Estimates, from a fitted model

Columns: ML-estimated linear thermal expansion coefficient [ppm/°C]; ML-estimated volume per atom [Å³/atom]; ML-estimated total thermal conductivity [W m⁻¹ K⁻¹]; ML-estimated incompressibility [gigapascals]; ML-estimated Debye temperature [K]
NaTcO4·3H2O: 33 10.45 1.53 22.9 331
RhHO₂: 9 8.54 12.0 177 514
In₂Mg₃Si₃O₁₂: 7.0 10.56 4.17 147 606
NdAgAs2Cd: 13 23.1 1.49 65 238
CrMnVO6: 7.4 11.54 4.65 91 488
thulium samarium oxide (Tm₀.₇Sm₁.₃O₃): 9 15.19 3.40 145 383
praseodymium gallium germanide (Pr₂Ga₃Ge₅): 14 21.1 14.1 75 260
ScNi2B2In: 10 12.17 26.7 161 451
Ni₃CdCr₂B₂Se₁₀: 11 19.08 1.78 61 238
iron bismuth oxide (FeBi₂O₄): 10 15.49 1.93 55 239
KC₄O₃N₃H₆S: 28 11.19 1.43 14.3 287
potassium chromium oxide (KCr₂O₄): 13 12.58 3.69 101 444
VMg₂HO₅: 10 10.71 4.00 83 564
V₂BaSb₂O₉: 9 14.17 2.13 59 353
Eu-Pt compound EuPt₆: 7.9 17.57 25.9 194 241
europium magnesium zinc silicide (EuMg₄ZnSi₃): 14 20.9 2.53 57 403
zinc iron hydride (Zn₂FeH₆): 22 7.32 2.20 73 458
CoCu₄Ge₄Pt₅: 14 13.89 6.5 185 267
Ce3Si2: 13 26.6 1.42 52 228
lithium erbium selenide (LiErSe₂) (Pna2₁): 16 23.1 2.31 45.6 249
lanthanum tungsten germanide (LaWGe₃): 11 19.58 6.0 104 254
CsIrO2: 15 19.50 4.31 58 202
indium iron selenide (InFeSe₃): 12 23.7 1.87 36.9 189
Mo0.98Re0.02: 5.2 15.52 130 266 451
titanium cerium oxide (Ti₀.₇Ce₀.₃O₂): 7.1 11.91 3.55 159 522
C2/m GdIWO₄: 10 18.72 2.06 62 233
Pt₃SrSO₁₀: 10 13.43 3.60 78 284
Li-Mg-Hg compound Li₂.₈₅Mg₀.₁₅Hg: 36 17.99 38.7 26.5 209
C2/m Cr5Se8: 11 19.66 2.79 60 268
EuGa4Al8: 16 18.75 17.6 71 340
Li₆B₃N₅: 16 9.56 7.4 62 654
lithium bromide (Li₀.₆₄Br₀.₃₆): 44 20.1 14.3 22.1 262